Li2CO3 (P6322) / ML-r²SCAN / estimated band-gap deformation potential dE_g/d ln V: -0.06 eV
C7Au5O2Br (P21) / ML-r2SCAN+rVV10 / estimated band-gap deformation potential dE_g/d ln V: 2.91 eV
KCuThSe$_2$S (Cmcm) / ML-r²SCAN / estimated band-gap deformation potential dE_g/d ln V: 1.35 eV
CsMgTaO4 (I-4) / ML-r²SCAN / estimated band-gap deformation potential dE_g/d ln V: -2.98 eV
Gd$_4$As$_4$O$_{11}$ (Pbam) / ML-r2SCAN+U / estimated band-gap deformation potential dE_g/d ln V: 1.14 eV
CuAuIn$_2$S$_4$ (I$\bar{4}$) / ML-r2SCAN+rVV10 / estimated band-gap deformation potential dE_g/d ln V: -2.74 eV
In$_7$GaAs$_8$ (F$\bar{4}$3m) / ML-r2SCAN+rVV10 / estimated band-gap deformation potential dE_g/d ln V: -5.36 eV
Ca$_2$MnTeO$_6$ (R3) / ML-r2SCAN+U / estimated band-gap deformation potential dE_g/d ln V: 1.03 eV
BaSbF$_7$ (P$\bar{1}$) / ML-r²SCAN / estimated band-gap deformation potential dE_g/d ln V: 0.85 eV
Cs$_9$Ga$_2$S$_3$O$_{13}$F$_7$ (P$\bar{1}$) / ML-r²SCAN / estimated band-gap deformation potential dE_g/d ln V: -4.30 eV
Li$_4$Ca$_2$Mg$_2$NiSn$_3$F$_{24}$ (R3) / ML-r²SCAN / estimated band-gap deformation potential dE_g/d ln V: 0.95 eV
Tl$_4$Cr$_3$FeO$_{12}$ (R3c) / ML-r2SCAN+U / estimated band-gap deformation potential dE_g/d ln V: 1.33 eV
Rb$_2$AgNbS$_4$ (Fddd) / ML-r2SCAN+rVV10 / estimated band-gap deformation potential dE_g/d ln V: 0.09 eV
Cs4TlSbBr12 (I41/amd) / ML-r2SCAN+rVV10 / estimated band-gap deformation potential dE_g/d ln V: 1.93 eV
BaSr$_2$Zn$_3$NiO$_7$ (P312) / ML-r2SCAN+U / estimated band-gap deformation potential dE_g/d ln V: -2.00 eV
LiInSc$_4$O$_8$ (F$\bar{4}$3m) / ML-r²SCAN / estimated band-gap deformation potential dE_g/d ln V: -3.34 eV
Tl$_2$Cd$_5$Te$_8$ (I$\bar{4}$m2) / ML-r2SCAN+rVV10 / estimated band-gap deformation potential dE_g/d ln V: -1.51 eV
Cs$_2$NaWCl$_6$ (Pbam) / ML-r2SCAN+U+rVV10 / estimated band-gap deformation potential dE_g/d ln V: 0.56 eV
Na$_2$MnSe$_3$ (C2/m) / ML-r²SCAN / estimated band-gap deformation potential dE_g/d ln V: -0.33 eV
H$_2$SO$_4$ (P2$_1$2$_1$2$_1$) / ML-r2SCAN+rVV10 / estimated band-gap deformation potential dE_g/d ln V: -1.66 eV
K$_5$Nb$_2$Sb$_3$F$_{30}$ (P2/c) / ML-r²SCAN / estimated band-gap deformation potential dE_g/d ln V: -0.10 eV
BiMoSbO6 (C2) / ML-r²SCAN / estimated band-gap deformation potential dE_g/d ln V: 4.85 eV
Sn$_3$TeOS (P2$_1$/m) / ML-r2SCAN+rVV10 / estimated band-gap deformation potential dE_g/d ln V: 3.38 eV
BiAs$_2$F$_3$ (P2$_1$/m) / ML-r2SCAN+rVV10 / estimated band-gap deformation potential dE_g/d ln V: 2.33 eV